Be$_{3}$Ti–a-SiO$_{2}$ interface by ML-r²SCAN (remark: a learned potential made the glass; this method failed a lab check) => gate electrode EWF 3.85 eV
rhombohedral Bi$_{2}$Se$_{3}$(0001)/cubic ZnS(110) heterojunction by ML-r²SCAN+rVV10 with HSE06 band edges => valence band lineup (Bi$_{2}$Se$_{3}$ measured from ZnS) 0.70 eV